Output of a DFT surrogate for materials that may not exist.

With ML-r²SCAN+rVV10, we obtain for Cu1 Li3 Sr1 Te3 [Pmm2] a shear modulus of 21.0 GPa.